Surrogate-model predictions

- tetragonal zirconia (P42/nmc), interstitial ruthenium (Ru_{i}) diffusion, +1 charge state: surrogate DFT (r2SCAN) migration barrier 2.14 eV